These calculated values have been blurred a little, so none is exact

formula	symmetry	system	method	remark	result
monoclinic HfO2	P21/c	nearest-neighbour pair of an extra H atom between lattice sites and Ba at a site normally held by Hf	approximate HSE06	the host may rearrange around Ba_Hf(0)	binding energy of the neutral pair 4.2 eV
θ-Al2O3	C2/m	F_O substitution paired with a Mg_Al substitution	approximate HSE06	-	reaction energy gain for F_O(-1) + Mg_Al(-1) → F_O–Mg_Al(-2) 0.74 eV
CoSi2	-	Co-site Ga with an adjacent Co vacancy, fluorite-type	approximate r2SCAN	-	rate-limiting migration barrier (in all three dimensions) 3.25 eV
4H-SiC	-	substitutional B on the Si site in the first coordination shell of B on the C sublattice	approximate HSE06	-	transition level below conduction band (0/-1) 1.9 eV
monoclinic ZrO2	-	complex of substitutional Hf on the Zr sublattice and a La atom occupying a Zr site	approximate HSE06	-	charge-conserving binding energy for Hf_Zr(0) + La_Zr(0) → Hf_Zr–La_Zr(0) -0.46 eV
rutile TiO2	-	nearest-neighbour configuration of one Nb atom in place of a host Ti atom and a single O vacancy	approximate HSE06	sensitive to the host's soft mode	binding energy with pair and constituents neutral -0.12 eV
alpha-quartz SiO2	P3221	Al_Si substitution next to a potassium interstitial	approximate HSE06	-	binding energy of the 0 complex 1 eV
beta-Si3N4	-	Si_N-Ti_Si pair	approximate HSE06	-	+2/+1 thermodynamic level (from VBM) 2.29 eV
wurtzite ZnO	-	+3 state of mobile interstitial As	approximate r2SCAN	In r2SCAN a form with the displaced host atom further from the guest, or the host further rearranged, lies up to 0.4 eV below the lowest compact form	migration barrier (within the (0 0 1) plane) 0.57 eV
h-BN	P63/mmc	nearest-neighbour pair of O on the N sublattice and substitutional Si on the B site	approximate HSE06	O_N–Si_B(-2) may not be converged	transition level for 0/-2 relative to the VBM 5.48 eV
HfZrO4	Pc	vacancy of O next to a vacancy of O, an ordered alloy	approximate HSE06	-	ε(+4/+2) above the valence band maximum 3.87 eV
zinc-blende ZnSe	F-43m	In on Zn's site next to a vacancy of Se	approximate HSE06	-	binding energy of the neutral pair 1.13 eV
C-type Y2O3	-	nearest-neighbor pair of an extra, interstitial O atom and a Ge_Y substitution	approximate HSE06	Ge_Y–O_i(-1) is lower with its parts further apart	pair binding energy at total charge -1 0.13 eV
wurtzite AlN	-	Si-on-Al substitution adjacent to one Si atom in place of a host Al atom	approximate HSE06	-	energy of the +2/0 transition above the valence band top 4.9 eV
bixbyite Sc2O3	-	Cr interstitial, q = +3, unpaired electrons: 3	approximate r2SCAN	r2SCAN's barrier changed by -0.40 eV from the smaller supercell to the larger, so it may not be converged in the cell's size	long-range migration barrier (in all three dimensions) 2.11 eV
sinoite (Si2N2O)	-	O_N substitution next to a vacancy on the Si site	approximate HSE06	O_N–v_Si can rearrange into a lower defect; a lower state of v_Si(+1) may be missing; v_Si can rearrange into a lower defect	binding energy (positive if they attract) (Fermi level at the valence band's top) 0.36 eV
wurtzite GaN	P63mc	C on N's site next to Sn on Ga's site	approximate HSE06	-	(+1/0) level measured from the valence band maximum 0.26 eV